Machine-learning estimates for known or invented materials:

We ran an ML model of a dielectric-dependent hybrid+SOC on Na0.5K0.5NbO3/Y0.5La0.5ScO3, coherently strained to (001)-oriented SrTiO3 (remark: this method failed a lab check) and found that its conduction band offset ΔEc (positive if lower in K0.5Na0.5NbO3) is 3.35 eV.
We ran ML-r2SCAN and r2SCAN+rVV10 on AlZn2CuTe4 (space group I-42m, no. 121) and found that its static dielectric constant κ is 10.2.
When C16H10AgBrN2O4 (space group Pc, no. 7) is calculated with ML-r2SCAN+rVV10, the effective mass (holes) is 6.7 m_e.
We ran ML-r2SCAN+rVV10 on a Rh(110) (Fm-3m)/LaAlO3(10-14) (R-3c) junction (remark: this method failed a lab check) and found that its ideal work of separation is 1.89 J m-2.
We ran ML-hybrid DFT (HSE06) on Be9Mn4Mg5Te12Se6 (space group P2_1/m, no. 11) and found that its estimated VBM–CBM gap is 2.29 eV.
When a (110)-oriented Bi3MgLaO7 surface (space group Cmme, no. 67) (from the bulk band edges) is calculated with ML-hybrid DFT (HSE06), the ionisation energy is 5.73 eV.
When MgNb4C2As (space group P-6m2, no. 187) is calculated with ML-DFT (r2SCAN), the K0 is 171 GPa.
When Si4Bi4Se7O7 (space group C2/m, no. 12) is calculated with ML-r2SCAN, quasi-harmonic to first order, the mean linear thermal expansion coefficient at 300 K from r2SCAN is 12.3 10⁻⁶/K.
We ran ML-r2SCAN+rVV10 on ZnSrAs2 (space group P2_1/m, no. 11) and found that its rigidity modulus is 34.4 GPa.
When Ti2NaRbCs2F12 (space group P3, no. 143) is calculated with ML-DFT (r2SCAN), the static dielectric constant κ is 6.9.
We ran ML-DFT (r2SCAN) on AuAgYLa (space group F-43m, no. 216) and found that its ħω_p is 4.32 eV.
When a (110)-oriented Pd5Cd7Th surface (space group Im-3m, no. 229) is calculated with ML-DFT (r2SCAN), the γ_surf is 1.03 J m-2.
When PuPr3O7 (space group P4/mmm, no. 123) is calculated with ML-DFT (r2SCAN), the formation energy per atom is -3.50 eV atom⁻¹.
We ran ML-PBEsol+SOC on Ir2Mg (space group Fd-3m, no. 227) and found that its room-temperature resistivity is 74 uOhm cm.
We ran ML-DFT (r2SCAN) on BiMgCaIO3 (space group P1, no. 1) and found that its high-frequency dielectric constant ε∞ (r2SCAN) is 4.46.
We ran ML-DFT (r2SCAN) on Ir on GaN(10-10) and found that its interfacial energy per unit area (γ_int) is 2.52 J m-2.
When a largely disordered Be3Cd/ZrO2 gate stack is calculated with ML-DFT (r2SCAN) (remark: a learned potential made the glass), the unrelaxed interfacial separation energy per unit area is 2.93 J m-2.
When Pd2Ti4Ta5 (space group C222_1, no. 20) is calculated with ML-DFT (r2SCAN), the formation energy per atom is -0.17 eV atom⁻¹.
We ran ML-DFT (r2SCAN) on a (01-12)-oriented Au4Ta4C3 surface (space group R-3m, no. 166) and found that its workfunction is 4.39 eV.
When La0.5Bi0.5Al0.75Sc0.25O3/K0.5Ag0.5Nb0.75Sb0.25O3, coherently strained to (001)-oriented Ba0.5Sr0.5TiO3 is calculated with an ML model of a dielectric-dependent hybrid+SOC (remark: this method failed a lab check), the valence band offset ΔEv (positive if lower in K0.5Ag0.5Nb0.75Sb0.25O3) is 0.24 eV.
When a TaN(100) (Fm-3m)/AlF3(11-20) (R-3c) stack is calculated with ML-r2SCAN+rVV10 with HSE06 band edges (remark: this method failed a lab check), the ΦBn is 2.55 eV.
We ran ML-r2SCAN+rVV10 on a ScPt3(111) (Pm-3m)/PtCoO2(0001) (R-3m) junction (remark: this method failed a lab check) and found that its ideal work of separation is 5.58 J m-2.
When Al alloyed with Ba (T = 800 K) is calculated with ML-DFT (r2SCAN), the intergranular segregation free energy is -2.21 eV.
We ran ML-r2SCAN with hybrid band edges on a film of Ta2Zr2O9 on WSe2 monolayer (remark: a learned potential made the glass; this method failed a lab check) and found that its conduction band offset (Ta2Zr2O9 relative to WSe2) is 0.59 eV.
We ran ML-hybrid DFT (HSE06) on a (110)-oriented SnY2BaSe6 surface (space group Ima2, no. 46) (from the bulk band edges) and found that its ionisation energy is 6.15 eV.
We ran ML-DFT (r2SCAN) on Ta3Sc9KSe8O6 (space group P31m, no. 157) and found that its K0 is 73 GPa.
When N on the O site (N_O) in SrO2 (space group C2/c, no. 15) is calculated with ML-r2SCAN with HSE06 band edges (remark: further charges may be stable), the (0/-) thermodynamic transition level above the valence band edge is 3.09 eV.
When TiGa2SiAuO9 (space group P-31c) is calculated with ML-DFT (r2SCAN), the formation energy per atom is -1.99 eV atom⁻¹.
When AlNbScC (space group P-6m2, no. 187) is calculated with ML-r2SCAN, quasi-harmonic to first order, the mean linear thermal expansion coefficient at 300 K from r2SCAN is 7.1 10⁻⁶/K.
When a (21-30)-oriented Co6AlZr2Si15 surface (space group P-6m2, no. 187) is calculated with ML-DFT (r2SCAN), the γ_surf is 1.76 J m-2.
We ran ML-DFT (r2SCAN) on ScIn(AsO4)2 (space group Pnc2) and found that its average electron effective mass is 0.40 m_e.
We ran ML-DFT (r2SCAN) on a (10-10)-oriented Ba3IrC3N3 surface (space group P6_3/m, no. 176) and found that its γ_surf is 0.49 J m-2.